Values estimated by a neural network for materials that may not exist (not calculations)

According to ML-r²SCAN, amorphous As78La22 oxynitride with 20% N (remark: a learned potential made the glass) has a formation energy per atom of -1.94 eV per atom.

At the ML-HSE level, Pm_{Cr} in CrPd₂O₆ [P1̄, #2] (remark: further charges may be stable; 4f levels left out) shows an acceptor level (0/-) above Ev of 0.95 eV.

At the ML-r²SCAN level, GaIrLa₃ [C2/m, #12] shows a G of 16.5 GPa.

According to ML-r2SCAN+rVV10, AcBr₃(112̄0) [P6₃/m] on top of Pb₂OClF(010) [Cmme] (remark: this method failed a lab check) has a work of separation of 0.28 J/m².

According to ML-r2SCAN+rVV10, Ca₃Sr₂₂Br₂₉N₇ [I4₁32, #214] (at 300 K) has an isotopically pure lattice thermal conductivity of 0.74 W/m·K.

At the ML-r2SCAN+rVV10 level, VAl3 [Cmmm] shows a G of 103 GPa.

According to ML-r²SCAN, BiTi on amorphous HfSiO4 with 2 O/nm² between them (remark: a learned potential made the glass) has an unrelaxed work of adhesion of 1.02 J/m².

According to ML-r²SCAN, GaAuMn₄C₂ [P6̄m2, #187] has an E_f of -0.10 eV per atom.

At the ML-r²SCAN level, TiAl₂MgO₆ [P1, #1] shows an isotropic average of the lattice thermal conductivity tensor at 300 K without isotopic disorder (phonon Boltzmann equation, r2SCAN meta-GGA) of 11.8 W/m·K.

At the ML-r2SCAN with HSE06 band edges level, Al_{Zn} in ZnMgSeS [P3m1, #156] (in the growth that favours it most) (remark: further charges may be stable) shows a defect formation energy at mid-gap of -0.55 eV.

According to ML-r2SCAN+rVV10, Cr₃SeI₄Cl₃ [P3m1, #156] has an effective mass (holes) of 1.96 m_0.

According to ML-r²SCAN, a neutral F vacancy in BaMgZnF6 [P-31c] (F-rich) has an energy of formation of 6.16 eV.